# Estimates from a network trained on simulations for real and hypothetical materials

crystal & theory & remark & E [GPa] \\
\hline
amorphous Ag$_{48}$Se$_{30}$Te$_{22}$ & ML-r2SCAN+rVV10 & a learned potential made the glass & 33.8 \\
amorphous 36.9La$_2$O$_3$–36.9SiO$_2$–21.3HfO$_2$–5Al$_2$O$_3$ (mol%) & ML-r2SCAN+rVV10 & a learned potential made the glass & 87 \\
amorphous Zr62Co27Si11 oxynitride with 50% N & ML-r2SCAN+rVV10 & a learned potential made the glass & 142 \\
amorphous Si$_{52}$N$_{23}$H$_{18}$B$_7$ (mass density 2.413 g cm⁻³) & ML-r2SCAN+rVV10 & a learned potential made the glass & 127 \\
amorphous La76Si16Mg8 oxynitride with 46% N & ML-r2SCAN+rVV10 & a learned potential made the glass & 80 \\
amorphous Ta65Sr21Zr10Si4 oxide & ML-r2SCAN+rVV10 & a learned potential made the glass & 83 \\
amorphous 70.8PbO–19.8SiO$_2$–4.2Ta$_2$O$_5$–5.2SnO$_2$ (mol%) & ML-r2SCAN+rVV10 & a learned potential made the glass & 37.8 \\
amorphous Se47Sb11Al26S16 & ML-r2SCAN+rVV10 & a learned potential made the glass & 30.6 \\
amorphous Sb38S47Se15 & ML-r2SCAN+rVV10 & a learned potential made the glass & 19.9 \\
amorphous 62.1SiO$_2$–20K$_2$O–11.7P$_2$O$_5$–6.2B$_2$O$_3$ (mol%) & ML-r2SCAN+rVV10 & a learned potential made the glass & 33.1 \\
amorphous Ge80Si20 oxynitride with 50% N & ML-r2SCAN+rVV10 & a learned potential made the glass & 110 \\
amorphous Zr46Cu30Ba24 oxide & ML-r2SCAN+rVV10 & a learned potential made the glass & 80 \\
amorphous Hf$_{37}$La$_{13}$N$_{18}$H$_{32}$ (mass density 2.119 g cm⁻³) & ML-r2SCAN+rVV10 & a learned potential made the glass & 105 \\
amorphous 24.2Ga$_2$O$_3$–47.2HfO$_2$–28.6ZnO (mol%) & ML-r2SCAN+rVV10 & a learned potential made the glass & 119 \\
amorphous Al54Si46 oxynitride with 42% N & ML-r2SCAN+rVV10 & a learned potential made the glass & 174 \\
amorphous C$_{48}$Si$_{36}$H$_{16}$ (mass density 1.854 g cm⁻³) & ML-r2SCAN+rVV10 & a learned potential made the glass & 117 \\
amorphous 71.8SiO$_2$–19.2Na$_2$O–9B$_2$O$_3$ (mol%) & ML-r2SCAN+rVV10 & a learned potential made the glass & 46.5 \\
amorphous As$_{12}$Te$_{88}$ & ML-r2SCAN+rVV10 & a learned potential made the glass & 18.9 \\
amorphous 31.6Ta$_2$O$_5$–57.9HfO$_2$–10.5SiO$_2$ (mol%) & ML-r2SCAN+rVV10 & a learned potential made the glass & 108 \\
amorphous Sr$_{79}$Al$_{14}$La$_7$ & ML-r2SCAN & a learned potential made the glass; the modulus is about 15% above a fully relaxed glass's & 17.4 \\
amorphous Ba55Zr28In10La7 oxide & ML-r2SCAN+rVV10 & a learned potential made the glass & 57 \\
non-crystalline Y-Sr-Zr-O-N (cation ratio Y:Sr:Zr = 64:26:10, N/(N+O) = 0.17) & ML-r2SCAN+rVV10 & a learned potential made the glass & 89 \\
amorphous As$_{27}$In$_{73}$ & ML-r2SCAN+rVV10 & a learned potential made the glass & 43.7 \\
amorphous Si$_{0.59}$Al$_{0.37}$Y$_{0.04}$O$_{0.718}$N$_{0.718}$ & ML-r2SCAN+rVV10 & a learned potential made the glass & 174 \\
amorphous As56Sn10Sb3Se31 & ML-r2SCAN+rVV10 & a learned potential made the glass & 24.4 \\
amorphous Si$_{0.86}$B$_{0.14}$O$_{1.068}$N$_{0.575}$ & ML-r2SCAN+rVV10 & a learned potential made the glass & 113 \\
amorphous Mg$_{40}$Sb$_{18}$Te$_{42}$ & ML-r2SCAN+rVV10 & a learned potential made the glass & 35.2 \\
amorphous Co$_{62}$B$_{14}$Hf$_{24}$ & ML-r2SCAN & a learned potential made the glass; the modulus is about 15% above a fully relaxed glass's & 153 \\
amorphous Fe$_{39}$Co$_{30}$Cu$_{22}$P$_9$ & ML-r2SCAN & a learned potential made the glass; the modulus is about 15% above a fully relaxed glass's & 134 \\
non-crystalline Si-Y-B-O-N (cation ratio Si:Y:B = 59:36:5, N/(N+O) = 0.35) & ML-r2SCAN+rVV10 & a learned potential made the glass & 116 \\
amorphous Si$_{0.76}$Zr$_{0.24}$O$_{0.301}$N$_{1.133}$ & ML-r2SCAN+rVV10 & a learned potential made the glass & 187 \\
amorphous Si$_{0.92}$Ca$_{0.08}$O$_{1.083}$N$_{0.558}$ & ML-r2SCAN+rVV10 & a learned potential made the glass & 118 \\